Learned estimates of DFT results for known or invented materials:

[ML-DFT-HSE06] monoclinic SrZn2(AsO4)2 (P2_1/c, No. 14), Zn-site Li (Li(Zn)) (remark: further charges may be stable): transition level above valence band (+1/0) = 0.6 eV
[ML-r2SCAN with HSE06 band edges] Ag2ZnGeS4 (Pmn21), Zn on Ag's site (remark: further charges may be stable): transition level above valence band (+1/0) = 1.9 eV
[ML-DFT-HSE06] La4Si2O7Se3 (I41/amd), Al on Se's site (remark: further charges may be stable): transition level above valence band (+1/0) = 2.1 eV
[ML-DFT-HSE06] cubic sodium selenide (Na2Se) (Fm-3m, No. 225), Na-site Ni (Ni(Na)) (remark: further charges may be stable): transition level above valence band (+1/0) = 1.7 eV
[ML-DFT-HSE06] triclinic RbAlAs2S5 (P1, No. 1), Al-site Si (Si(Al)) (remark: further charges may be stable): transition level above valence band (+1/0) = 1.9 eV
[ML-r2SCAN+rVV10 with HSE06 band edges] GeS2 (P42/nmc), Cl on S's site (remark: further charges may be stable): transition level above valence band (+1/0) = 1.3 eV
[ML-DFT-HSE06] CaZrS3 (Pnma), As on S's site (remark: further charges may be stable): transition level above valence band (+1/0) = 0.9 eV
[ML-DFT-HSE06] orthorhombic barium cadmium zinc arsenide (BaCdZnAs2) (Cmme, No. 67), Ba-site Er (Er(Ba)) (remark: further charges may be stable; 4f levels left out): transition level above valence band (+1/0) = 0.8 eV
[ML-r2SCAN with HSE06 band edges] tetragonal ordered Zr0.75Ti0.25O2 (I-42m, No. 121), Zr-site Rh (Rh(Zr)) (remark: further charges may be stable): transition level above valence band (+1/0) = 1.7 eV
[ML-DFT-HSE06] orthorhombic Na4SiSe4 (Pnma, No. 62), Si-on-Se antisite (Si(Se)) (remark: further charges may be stable): transition level above valence band (+1/0) = 1.3 eV
[ML-r2SCAN with HSE06 band edges] Na2MgGeO4 (I-4), O on Mg's site (remark: further charges may be stable): transition level above valence band (+1/0) = 1.6 eV
[ML-DFT-HSE06] monoclinic Mg15Zn8Se21S2 (C2/c, No. 15), Se-on-Zn antisite (Se(Zn)) (remark: further charges may be stable): transition level above valence band (+1/0) = 0.7 eV
[ML-DFT-HSE06] Bi12TiO20 (I23), Bi vacancy (remark: further charges may be stable): transition level above valence band (+1/0) = 1.0 eV
[ML-DFT-HSE06] La3Cu3Bi4 (I-43d), Nb on Cu's site (remark: further charges may be stable): transition level above valence band (+1/0) = 0.3 eV
[ML-DD-RSH-CAM] orthorhombic SrSiN2 (Cmce, No. 64), Si self-interstitial (Si(i)) (remark: further charges may be stable): transition level above valence band (+1/0) = 3.1 eV
[ML-DFT-HSE06] monoclinic copper magnesium tin sulfide (Cu2MgSnS4) (Pm, No. 6), Cu-site Zn (Zn(Cu)) (remark: further charges may be stable): transition level above valence band (+1/0) = 0.9 eV
[ML-r2SCAN with HSE06 band edges] α-Be3N2, H interstitial defect (H(i)) (remark: further charges may be stable): transition level above valence band (+1/0) = 3.1 eV
[ML-r2SCAN with HSE06 band edges] monoclinic KMoO3(IO3) (P2_1/c, No. 14), Mo-on-I antisite (Mo(I)) (remark: further charges may be stable): transition level above valence band (+1/0) = 3.0 eV
[ML-DD-RSH-CAM] BiIn3S4 (Cc), interstitial Li (remark: further charges may be stable): transition level above valence band (+1/0) = 1.2 eV
[ML-r2SCAN with HSE06 band edges] tetragonal lutetium vanadium oxide (LuVO4) (I4_1/amd, No. 141), O-site N (N(O)) (remark: further charges may be stable): transition level above valence band (+1/0) = 1.5 eV
[ML-DFT-HSE06] tetragonal rubidium potassium calcium hydride (RbKCaH4) (I4mm, No. 107), Rb-site Sr (Sr(Rb)) (remark: further charges may be stable): transition level above valence band (+1/0) = 4.4 eV
[ML-DFT-HSE06] Na4Hf5O12 (P-3m1), O vacancy (remark: further charges may be stable): transition level above valence band (+1/0) = 4.0 eV
[ML-DFT-HSE06] tetragonal yttrium vanadium oxide (YVO4) (I4_1/a, No. 88), vanadium-site Ni (Ni(V)) (remark: further charges may be stable): transition level above valence band (+1/0) = 1.0 eV
[ML-r2SCAN with HSE06 band edges] CaSnO3 (R-3), La on Ca's site (remark: further charges may be stable): transition level above valence band (+1/0) = 4.7 eV
[ML-DFT-HSE06] tetragonal gallium tin fluoride (Ga3Sn5F19) (I4cm, No. 108), Ga-site Te (Te(Ga)) (remark: further charges may be stable): transition level above valence band (+1/0) = 2.6 eV
[ML-r2SCAN with HSE06 band edges] Ge (P63/mmc), interstitial H (remark: further charges may be stable): transition level above valence band (+1/0) = 0.3 eV
[ML-DFT-HSE06] zincblende BSb, B-on-Sb antisite (B(Sb)) (remark: further charges may be stable): transition level above valence band (+1/0) = 0.0 eV
[ML-DFT-HSE06] triclinic Sr2(Se2O5)(SeO3) (P-1, No. 2), O-site N (N(O)) (remark: further charges may be stable): transition level above valence band (+1/0) = 1.9 eV
[ML-DFT-HSE06] monoclinic LiSr2Mg2AlN4 (P2_1/m, No. 11), N-on-Mg antisite (N(Mg)) (remark: further charges may be stable): transition level above valence band (+1/0) = 1.3 eV
[ML-r2SCAN with HSE06 band edges] chalcopyrite CuBS2, Cu-site Mg (Mg(Cu)) (remark: further charges may be stable): transition level above valence band (+1/0) = 2.7 eV
[ML-DD-RSH-CAM] enargite (Cu3AsS4), As-site Nb (Nb(As)) (remark: further charges may be stable): transition level above valence band (+1/0) = 0.2 eV
[ML-r2SCAN with HSE06 band edges] trigonal Sr3P6O6N8 (P-3, No. 147), N monovacancy (V(N)) (remark: further charges may be stable): transition level above valence band (+1/0) = 2.9 eV